ML estimates.

Formula	Space group	Functional	Root-mean-square Fermi velocity [×10⁵ m/s]
Sn4Pd3P8	P-4m2	ML-DFT (r2SCAN)	4.94
YZr4Se8	R-3m, rhombohedral	ML-r2SCAN+rVV10	5.45
V4Ni3Sn4PtAu4	P3m1, trigonal	ML-DFT (r2SCAN)	2.64
CdInTe2	R-3m, rhombohedral	ML-DFT (r2SCAN)	8.8
LiPdZnBe2	I-4m2, tetragonal	ML-DFT (r2SCAN)	9.3
Ca2Rh5Ga4	Fmmm, orthorhombic	ML-DFT (r2SCAN)	3.63
Sr12In3Mo6N7	Amm2, orthorhombic	ML-DFT (r2SCAN)	3.08
Sc12P6RuSO4	C2/m	ML-DFT (r2SCAN)	2.73
Y5InSe4	I4/m, tetragonal	ML-DFT (r2SCAN)	6.23
AgBiSnSe4	Imma, orthorhombic	ML-r2SCAN+rVV10	2.15
CoBaNTe3	Cmcm, orthorhombic	ML-r2SCAN+rVV10	3.71
Zr3ScMg4	P4/mmm, tetragonal	ML-DFT (r2SCAN)	2.91
Mg3NbPt4	Pmma, orthorhombic	ML-DFT (r2SCAN)	5.25
Mo2PdSe6	C2/m, monoclinic	ML-r2SCAN+rVV10	2.77
Co3C2	P-31c, trigonal	ML-DFT (r2SCAN)	2.05
Li3Cu2As	Cmmm, orthorhombic	ML-DFT (r2SCAN)	8.0
In3Ga2Tl3	Cmcm	ML-DFT (r2SCAN)	9.3
Sr2Zn2Ga3	C2/m	ML-DFT (r2SCAN)	5.81
YRh2Ge2	I4/mmm	ML-DFT (r2SCAN)	4.84
MgPt2Au2	C2/m, monoclinic	ML-DFT (r2SCAN)	7.08
Ca3Sn2Ga4	C2/m, monoclinic	ML-DFT (r2SCAN)	5.52
Mg14GaAu	Amm2, orthorhombic	ML-DFT (r2SCAN)	8.5
Lu5Re2Au7	Cc	ML-DFT (r2SCAN)	3.08
Cr3WN	Cmcm	ML-DFT (r2SCAN)	1.97